Estimates, from a fitted model

For each compound: ML-estimated volume per atom V₀ [Å³]; ML-estimated total thermal conductivity [W/(m K)]
Sn3ReBr5 | 30 0.74
Zr6H5ErO8 | 11.1 8.5
ZnAgC2S3F5 | 17.1 0.92
Cs2ScAgCl6 | 29 0.53
MgCu1.95Co0.05O3 (No. 59) | 9.9 5.6
Na2Se5 | 27 0.91
YbGe18C14O40 (No. 187) | 16.1 4.93
Ho3Si3O10Cl | 13.3 3.24
LuPd2F | 15.4 32.1
NaSNb2O8 (No. 4) | 13.5 1.89
SnH17S3N5 | 10.7 2.14
Nd2TiS5 | 20 1.25
Au4ZnGd2S10 | 22 1.25
B3Mo | 8.9 61
MoH5Hg6O3F3 | 14.8 0.79
Cs3Sb2Au3 | 36 0.66
Sr2H2S2O7 | 12.9 1.70
Hg0.8Mg0.2Cr2Se4 | 22 1.63